Q: What does ML-r²SCAN+rVV10 give for SnMo<sub>2</sub>O<sub>8</sub> (P-3m1) (remark: without LO-TO splitting)?
A: The highest-frequency Γ mode without LO–TO splitting is 1016 cm⁻¹.

Task: estimate the ML-r2SCAN meta-GGA result for GaMoN<sub>3</sub> (P2<sub>1</sub>/m) (remark: without LO-TO splitting).
Answer: highest-frequency Γ mode without LO–TO splitting 992 cm⁻¹

Q: What does ML-r²SCAN+U give for FrNi<sub>3</sub>Ge<sub>2</sub>P<sub>3</sub>O<sub>13</sub> (P1) (remark: without LO-TO splitting)?
A: The highest-frequency Γ mode without LO–TO splitting is 1166 cm⁻¹.

Task: estimate the ML-r²SCANh result for Tm<sub>3</sub>Ag<sub>3</sub>Sb<sub>4</sub> (I-43d) (remark: without LO-TO splitting).
Answer: highest-frequency Γ mode without LO–TO splitting 176 cm⁻¹